Approximate values from a learned model for materials that may not exist

Calculations on Co2Ca11N10 [#8] with ML-r2SCAN yield an effective mass of a hole (m*_h) of 6 m₀.
Calculations on CaNb2O6 [P-31m] with ML-r2SCAN yield an effective mass of a hole (m*_h) of 2.8 m₀.